Estimated by a model fitted to DFT

According to estimated r2SCAN+rVV10, Ccce AuSn4(010) on Fm-3m LaSe(100) has a work per unit area to separate the interface into two free surfaces of 1.42 J/m^2.
According to estimated r2SCAN+rVV10, Ta2Ni(110) [I4/mcm] grown on In2Si2O7(010) [C2/m] (remark: this method failed a lab check: work of separation) has a work per unit area to separate the interface into two free surfaces of 3.71 J/m^2.
According to estimated r2SCAN+rVV10, BaS(100) [Fm-3m] grown on BiOCl(001) [P4/nmm] has a work per unit area to separate the interface into two free surfaces of 0.3 J/m^2.
At the estimated r2SCAN+rVV10 level, Fm-3m PbF2(111) on R-3m RbErS2(0001) shows a work per unit area to separate the interface into two free surfaces of 0.28 J/m^2.
At the estimated r2SCAN+rVV10 level, V2AlC(0001) [P63/mmc] grown on NbP(101) [I41md] shows a work per unit area to separate the interface into two free surfaces of 4.56 J/m^2.
According to estimated r2SCAN+rVV10, FeNi3(100) [Pm-3m] grown on ZnAs2(100) [P21/c] (remark: this method failed a lab check: work of separation) has a work per unit area to separate the interface into two free surfaces of 2.31 J/m^2.
According to estimated r2SCAN+rVV10, Cs(110) [Im-3m] grown on GdNbO4(010) [C2/c] (remark: this method failed a lab check: work of separation) has a work per unit area to separate the interface into two free surfaces of 0.79 J/m^2.
At the estimated r2SCAN+rVV10 level, TaC(100) [Fm-3m] grown on CaTe(100) [Fm-3m] (remark: this method failed a lab check: work of separation) shows a work per unit area to separate the interface into two free surfaces of 0.65 J/m^2.
According to estimated r2SCAN+rVV10, Nb(111) [Im-3m] grown on Pt2Si3(10-10) [P63/mmc] has a work per unit area to separate the interface into two free surfaces of 4.41 J/m^2.
At the estimated r2SCAN+rVV10 level, Er(10-10) [P63/mmc] grown on Ta(110) [Im-3m] shows a work per unit area to separate the interface into two free surfaces of 3.28 J/m^2.
According to estimated r2SCAN+rVV10, NbTe4(110) [P4/mcc] grown on Si(110) [Fd-3m] (remark: this method failed a lab check: work of separation) has a work per unit area to separate the interface into two free surfaces of 1.22 J/m^2.
According to estimated r2SCAN+rVV10, Fe(110) [Im-3m] grown on Ni3B(010) [Pnma] has a work per unit area to separate the interface into two free surfaces of 4.67 J/m^2.